# Neural-network predictions for materials that may not exist

compound  symmetry  case  method  remark  result
Pnma PrScO3(001) on I41/amd CaCrO4(110)  -  -  ML-r2SCAN+rVV10 with HSE06 band edges  4f levels left out  valence offset (film less substrate) 1.39 eV
Er₄Mg₃Zr₄Sc₂Si₅C₃  P1  -  ML-r2SCAN  4f levels left out  estimated band gap 0.00 eV
CoAu5Zn6  C2/m  (11-3) surface  an ML model of the study of adsorption in HSE06 (starting from r2SCAN's structures)  -  adsorption energy of O by HSE06 0.80 eV
NaHgH₂F₈  Cccm  -  ML-r2SCAN+U  -  formation energy -1.59 eV/atom